Estimates for ideal, clean interfaces

At the ML-r²SCAN+rVV10 level, a Cs2S(001)/AgCl(100) junction shows a work of separation of 0.71 J/m².